Approximate values from a learned model for real and hypothetical materials (not first-principles results).

[ML-r²SCAN] SrZn2O3 (Immm): mean lattice thermal conductivity with one isotope of each element at 300 K by the Boltzmann equation in r2SCAN = 4.5 W/(m K)
[ML-r2SCAN+rVV10 with HSE06 band edges] P42/nmc Zn3P2(001) on P21/m V2O5(001): valence offset (film less substrate) = 2.32 eV
[ML-r2SCAN+rVV10 with HSE06 band edges] I41/amd ThSiO4(110) on Fd-3m Si(100): valence offset (film less substrate) = -4.52 eV
[ML-HSE06] Rb2LiAsP2 (C2/m): predicted band gap = 1.53 eV
[ML-r²SCAN] Mn3FeIrRh (P4/mmm): predicted band gap = 0.00 eV
[ML-r2SCAN and r2SCAN+rVV10] K2Ca(SeO3)2 (R-3): electronic permittivity = 2.81
[ML-r2SCAN with hybrid band edges] amorphous P2Ba2O7 on 4H-SiC (remark: a learned potential made the glass; this method failed a lab check): electron barrier = 2.18 eV
[ML-r²SCAN] PtNbSbO6 (P-1) (remark: without LO-TO splitting): highest zone-center phonon frequency = 842 cm⁻¹